Rough figures, taken from calculations and perturbed at random

Within approximate HSE06, N on O's site next to Sr on Hf's site in monoclinic HfO2 (remark: N_O–Sr_Hf(0) has rearranged away from the named sites; the host may rearrange around N_O–Sr_Hf(0)) is found to have a binding energy of the pair in charge state 0 of 2.04 eV.

Si replacing a Sc atom beside a Si atom occupying a Sc site in cubic Sc2O3 was studied in approximate HSE06, where its binding energy, neutral complex from neutral partners equals 1.64 eV.